Estimates for ideal, clean interfaces

[ML-predicted r²SCAN+rVV10] TiSi2(021) [Cmcm]/CuBSe2(101) [I-42d] (remark: this method failed a lab check: work of separation): work of separation = 1.6 J m-2
[ML-predicted r²SCAN+rVV10] Pm-3m SrMg(100) on P63mc InN(11-20) (remark: this method failed a lab check: work of separation): work of separation = 2.5 J m-2
[ML-predicted r²SCAN+rVV10] CoSi(100) [P2_13]/Cu2CdSnTe4(001) [I-42m] (remark: this method failed a lab check: work of separation): work of separation = 1.5 J m-2
[ML-predicted r²SCAN+rVV10] AuSn4(110) [Ccce]/RbN3(101) [I4/mcm] (remark: this method failed a lab check: work of separation): work of separation = 0.5 J m-2
[ML-predicted r²SCAN+rVV10] Co(100) [Fm-3m]/YPd3(111) [Pm-3m]: work of separation = 3 J m-2
[ML-predicted r²SCAN+rVV10] YIr2(110) [Fd-3m]/Ti5Al2C3(0001) [R-3m]: work of separation = 4.8 J m-2
[ML-predicted r²SCAN+rVV10] Ti5Al2C3(0001) [R-3m]/Ba3GeO(010) [Pnma] (remark: this method failed a lab check: work of separation): work of separation = 1.5 J m-2
[ML-predicted r²SCAN+rVV10] PdCoO2(01-15) [R-3m]/TaB(111) [Cmcm]: work of separation = 4.1 J m-2